Surrogate-model predictions

compound; functional; remark; interfacial work of separation [J/m^2]
hexagonal TiB2(10-12)/tetragonal HfH2(101) junction; ML-estimated r²SCAN+rVV10; -; 3.22
cubic Laves phase PrMg2(111)/hexagonal C(0001) junction; ML-estimated r²SCAN+rVV10; -; 0.78
orthorhombic HfSi(001)/tetragonal ZrS(001) junction; ML-estimated r²SCAN+rVV10; -; 1.45
cubic RbF(100)/orthorhombic Sc2Te3(001) junction; ML-estimated r²SCAN+rVV10; -; 0.64
orthorhombic ScGe(001)/tetragonal RbAlF4(100) junction; ML-estimated r²SCAN+rVV10; this method failed a lab check: work of separation; 0.78
monoclinic CuAl(001)/rhombohedral Ge4As2Te7(0001) junction; ML-estimated r²SCAN+rVV10; this method failed a lab check: work of separation; 1.04
hexagonal Co(10-10)/B1 KF(100) junction; ML-estimated r²SCAN+rVV10; this method failed a lab check: work of separation; 0.42
tetragonal Hf2Si(211)/hexagonal Dy(0001) junction; ML-estimated r²SCAN+rVV10; -; 2.74
tetragonal CuGaS2(101)/monoclinic LuNbO4(22-1) junction; ML-estimated r²SCAN+rVV10; -; 0.62
Pm-3m NdCd(100) on C2/c Li3TaO4(001); ML-estimated r²SCAN+rVV10; this method failed a lab check: work of separation; 1.27
cubic NaCl(100)/tetragonal ZnGa2Se4(100) junction; ML-estimated r²SCAN+rVV10; -; 0.16
α-Ta(110)/hexagonal TaS2(0001) junction; ML-estimated r²SCAN+rVV10; -; 2.99
hexagonal Ru(10-11)/cubic Fe(111) junction; ML-estimated r²SCAN+rVV10; -; 4.54
cubic ZrO2(111)/hexagonal InN(11-20) junction; ML-estimated r²SCAN+rVV10; -; 1.14
tetragonal Ti5Te4(110)/tetragonal NbPd3(101) junction; ML-estimated r²SCAN+rVV10; -; 2.2
Pnma PtSi(011) on Fddd Ag2SO4(001); ML-estimated r²SCAN+rVV10; this method failed a lab check: work of separation; 1.67
cubic Nb3Ge(111)/tetragonal Mo2B(101) junction; ML-estimated r²SCAN+rVV10; -; 4.8
Re(0001)/LiGaO2(010) stack; ML-estimated r²SCAN+rVV10; this method failed a lab check: a work of adhesion's change between two substrates; 1.61
Pm-3m TmMg(100) on I4/mcm Hf2Si(211); ML-estimated r²SCAN+rVV10; -; 2.69
cubic RuAl(111)/body-centered cubic V(111) junction; ML-estimated r²SCAN+rVV10; -; 8.05
trigonal BaMg2Bi2(10-11)/tetragonal Cs2HgO2(110) junction; ML-estimated r²SCAN+rVV10; -; 0.7
orthorhombic CuSe2(010)/trigonal AgScSe2(0001) junction; ML-estimated r²SCAN+rVV10; this method failed a lab check: work of separation; 0.75
rock-salt ThGe(100)/TiSi2(001) [Cmcm] junction; ML-estimated r²SCAN+rVV10; -; 1.9
β-Co(100)/tetragonal BaZrN2(001) junction; ML-estimated r²SCAN+rVV10; this method failed a lab check: work of separation; 0.85